According to ML-DFT (PBEsol), a (211) slab of SnW3 in Pm-3m has a surface formation energy of 2.20 J/m^2.

At the ML-DFT (r2SCAN) level, a (01-11) slab of ordered Rb1.5Na0.5PO3F in P-3m1 shows a surface formation energy of 0.29 J/m^2.